Predictions of a model fitted to DFT for real and hypothetical materials (not calculations):

We ran ML-r²SCAN+rVV10 on monoclinic Be2CsH5 in C2 and found that its ΔE_f is -0.3 eV/atom.